ML estimates.

[ML-HSE06] Zn₂CaSe₃ (Cc, No. 9), gadolinium substituting for calcium (remark: further charges may be stable; 4f levels left out): donor level (+1/0) above Ev = 2.73 eV
[ML-HSE06] Cd3MgSe4 (P-43m), In on Cd's site (remark: further charges may be stable): donor level (+1/0) above Ev = 2.05 eV